Estimated by a model fitted to DFT

c-In2O3, O vacancy beside Be substituting for In / ML-HSE06 / neutral-state association energy 3.12 eV
α-quartz SiO2, substitutional Zn on the Si sublattice paired with a K_i interstitial / ML-predicted HSE06 (remark: shallow levels aren't counted) / transition level above valence band (+1/0) 1.08 eV
wurtzite GaN in P63mc, Mg on Ga's site next to Nb on Ga's site / estimated HSE06 (remark: shallow levels aren't counted) / transition level above valence band (+1/0) 2.54 eV
4H-SiC, complex of the Cu_i defect and the F interstitial at nearest-neighbour separation / surrogate HSE06 / pair binding energy (Cu_i(+1) + F_i(+1) → Cu_i–F_i(+2)) 0.08 eV
monoclinic HfO2 in P21/c, Br at an O site paired with Na in place of one Hf atom / estimated HSE06 (remark: shallow levels aren't counted) / ε(0/-2) measured down from the conduction band edge 3.82 eV
β-Si3N4, Cd_Si-Sr_Si complex / ML-HSE06 (remark: shallow levels aren't counted) / energy of the 0/-1 transition below the conduction band bottom 4.43 eV
tetragonal ZrO2, interstitial C, q = +4 / estimated r2SCAN / migration barrier 1.55 eV
rock-salt MgO, -2 state of Ti on Mg moving with a neighbouring V_Mg / ML-estimated r2SCAN / migration barrier 2.53 eV
theta-Al2O3, Na_Al substitutional defect next to the Cr interstitial / surrogate HSE06 (remark: shallow levels aren't counted) / +3/+2 charge-state transition energy above the VBM 0.13 eV
β-Ga2O3, nearest-neighbor pair of silicon at an oxygen site and a lanthanum atom occupying a gallium site / ML-predicted HSE06 (remark: shallow levels aren't counted) / transition level below conduction band (0/-1) 0.56 eV
rutile TiO2 in P42/mnm, complex of magnesium in place of one titanium atom and a sulfur atom occupying an oxygen site / ML-predicted HSE06 / pair binding energy at total charge +6 1.37 eV
germanium, extra Mn atom between lattice sites directly beside N occupying one Ge site / estimated HSE06 / binding energy (attraction positive) for N_Ge(-1) + Mn_i(+1) → N_Ge–Mn_i(0) 1.84 eV
rutile SnO2, substitutional N on the O site adjacent to the Se-on-O substitution / ML-HSE06 / charge-neutral pair binding energy 0.16 eV
diamond cubic Si in Fd-3m, Mo on the Si site next to a Fe atom at an interstitial site / ML-estimated HSE06 / binding energy of the 0 complex 0.48 eV
bcc Mo, O_Mo–V_Mo complex / ML-predicted r2SCAN / migration barrier 1.31 eV
h-BN, Fe_B-H_i complex / surrogate HSE06 (remark: shallow levels aren't counted) / transition level above valence band (+1/0) 1.29 eV
HfZrO4 in Pc, Ta on Zr's site next to Zr on O's site, an ordered alloy / surrogate HSE06 (remark: shallow levels aren't counted) / +3/+2 level below the conduction band minimum 2.15 eV
zircon (ZrSiO4), nearest-neighbour pair of the Na interstitial and the Cl interstitial / ML-estimated HSE06 (remark: shallow levels aren't counted) / ε(0/-2) − E_V 6.17 eV
CdTe in F-43m, substitutional Ge on the Cd sublattice diffusing with a Cd vacancy carrying total charge 0, zinc-blende / surrogate HSE06 / migration barrier 1.88 eV